Machine-learning estimates, not calculations

When a DyH2(111)/SrCaGe(101) junction is calculated with ML-estimated r2SCAN+rVV10 (remark: this method failed a lab check: work of separation), the work of separation is 1.01 J/m².